Surrogate-model predictions for materials that may not exist (not calculations)

Q: What does ML-r²SCAN+U shifted to the HSE06 gap give for Ca2MgGa2O6 (I4/mmm)?
A: The Vd is 40.

Q: What does ML-r²SCAN+U+rVV10 shifted to the HSE06 gap give for NiHgBr4 (P-42c)?
A: The Vd is 13.

Q: What does ML-r²SCAN+rVV10 shifted to the HSE06 gap give for C5H6ClN3O (Pnma)?
A: The Vd is 26.

Task: estimate the ML-r²SCAN shifted to the HSE06 gap result for SrClBr (P1).
Answer: Vd 41

Task: estimate the ML-r²SCAN shifted to the HSE06 gap result for CsIF8 (P4/nmm).
Answer: Vd 42

Q: What does ML-r²SCAN+rVV10 shifted to the HSE06 gap give for Ge13H17FO3S (P2_1)?
A: The Vd is 12.

Q: What does ML-r²SCAN+rVV10 shifted to the HSE06 gap give for C17H16O4S2 (C2/c)?
A: The Vd is 19.

Q: What does ML-r²SCAN+rVV10 shifted to the HSE06 gap give for SnB2F8 (C2/m)?
A: The Vd is 51.

Q: What does ML-r²SCAN shifted to the HSE06 gap give for Mo4BiZn8Ba2K5O26 (Ama2)?
A: The Vd is 29.

Task: estimate the ML-r²SCAN shifted to the HSE06 gap result for Al4CO4 (Cmc2_1).
Answer: Vd 43

Q: What does ML-r²SCAN+rVV10 shifted to the HSE06 gap give for GdYH2I4 (P-6m2)?
A: The Vd is 18.

Task: estimate the ML-r²SCAN+rVV10 shifted to the HSE06 gap result for C2H10Cu2F4N2O6As2 (C2/c).
Answer: Vd 46

Q: What does ML-r²SCAN+rVV10 shifted to the HSE06 gap give for C21H14BrClP2 (P-1)?
A: The Vd is 17.

Q: What does ML-r²SCAN+U shifted to the HSE06 gap give for ThTlF6 (Fm-3m)?
A: The Vd is 34.

Q: What does ML-r²SCAN+rVV10 shifted to the HSE06 gap give for CH2ClI (Pna21)?
A: The Vd is 27.

Task: estimate the ML-r²SCAN+rVV10 shifted to the HSE06 gap result for C18H18Cl2O10 (P2_1/m).
Answer: Vd 24

Q: What does ML-r²SCAN+rVV10 shifted to the HSE06 gap give for CsAgSrF4 (P21/m)?
A: The Vd is 58.

Task: estimate the ML-r²SCAN+rVV10 shifted to the HSE06 gap result for SrTl2I4 (C2/m).
Answer: Vd 14

Task: estimate the ML-r²SCAN+rVV10 shifted to the HSE06 gap result for Cs2AcScS4 (P-3m1).
Answer: Vd 14

Q: What does ML-r²SCAN+rVV10 shifted to the HSE06 gap give for C8H7CuF3N4O4S (Cc)?
A: The Vd is 36.

Task: estimate the ML-r²SCAN+rVV10 shifted to the HSE06 gap result for ordered Cs1.5Rb1.5Tl4Br6Cl (P2/m).
Answer: Vd 18

Task: estimate the ML-r²SCAN+U shifted to the HSE06 gap result for CaY2Co2O6 (P212121).
Answer: Vd 31

Q: What does ML-r²SCAN+rVV10 shifted to the HSE06 gap give for LaCaSrRbFrCl9 (C2/c)?
A: The Vd is 48.

Task: estimate the ML-r²SCAN shifted to the HSE06 gap result for K3CO3F (R-3c).
Answer: Vd 70

Task: estimate the ML-r²SCAN+U shifted to the HSE06 gap result for MgSr4O6 (P-31m).
Answer: Vd 29

Task: estimate the ML-r²SCAN shifted to the HSE06 gap result for CdK3H5 (I4/mcm).
Answer: Vd 21

Task: estimate the ML-r²SCAN shifted to the HSE06 gap result for Ca3Al2N4 (C2/c).
Answer: Vd 22

Task: estimate the ML-r²SCAN+rVV10 shifted to the HSE06 gap result for C4H12O14P2Zn (P-1).
Answer: Vd 67

Task: estimate the ML-r²SCAN+U shifted to the HSE06 gap result for CoRb4TeO6 (P2/c).
Answer: Vd 30

Q: What does ML-r²SCAN shifted to the HSE06 gap+SOC give for LuIClF (R3m)?
A: The Vd is 26.

Task: estimate the ML-r²SCAN shifted to the HSE06 gap result for Nb2ZnBa6O12 (C2/m).
Answer: Vd 30

Task: estimate the ML-r²SCAN+U+rVV10 shifted to the HSE06 gap result for LiNiSbO4 (Pmc21).
Answer: Vd 32